Estimates, from a fitted model

Columns: ML-estimated band gap [electron volts]; ML-estimated fusion temperature [K]
NaF₀.₆Br₀.₄ 7.67 1083
Sr1.7LaNbCu0.3O6 2.46 2070
AgGa₃Sb₂Te₂ 0.59 973
CuBiSBr₂ 1.13 762
AsNCl₂ 3.90 282
Tl₂In₃AgTe₆ 0.77 903
Sr₂SmTaO₆ 4.44 2703
KMn0.97Cd0.03Bi 0.32 1047
Tb₀.₇Nd₀.₃V₂BiO₈ 2.64 1511
Au₁₂P₄S₁₃ 2.28 778
Cd₀.₉₇₅Zn₀.₀₂₅Se 1.74 1467
TiZn2NiO6 (R-3m) 2.03 1521
LiCa₀.₂₅Sr₀.₇₅AlH₆ 3.99 919
GaCrO₃ 3.14 2175
CsSiAlS₄ 4.42 1144
LiAuCl₄ 2.27 486